ML-r2SCAN with HSE06's shift predicts that a-Mg–Si–Ba–O (16.9 at.% Mg, 13.4 at.% Si, 13 at.% Ba and 56.7 at.% O) (remark: a learned potential made the glass; this method failed a lab check) has an estimated band gap energy by the Tauc method of 5.41 eV.

ML-r2SCAN with HSE06's shift predicts that a-Ba₄₅.₅Pb₄.₅O₅₀ (remark: a learned potential made the glass; this method failed a lab check) has an estimated band gap energy by the Tauc method of 3.08 eV.

ML-r2SCAN with HSE06's shift gives a-GeTeSe (atomic ratio Ge:Te:Se = 14:68:18) (remark: a learned potential made the glass; this method failed a lab check) an estimated band gap energy by the Tauc method of 0.70 eV.

ML-r2SCAN with HSE06's shift gives a-SbTeSeS (atomic ratio Sb:Te:Se:S = 20:5:36:39) (remark: a learned potential made the glass; this method failed a lab check) an estimated band gap energy by the Tauc method of 1.29 eV.